Q: What does ML-DD-RSH-CAM give for Li on Ca's site in Ca2TiSnSi2O10 (P-1) (remark: further charges may be stable)?
A: The transition level above valence band (0/-1) is 2.44 eV.